Machine-learning estimates, not calculations

film of MgB2 (10-10) on KCl (100)
functional: ML-predicted r²SCAN+rVV10
remark: this method failed a lab check: work of separation
ideal work of separation (W_sep): 0.52 J/m2

film of Ti3B4 (001) on WB (112)
functional: ML-predicted r²SCAN+rVV10
ideal work of separation (W_sep): 4.68 J/m2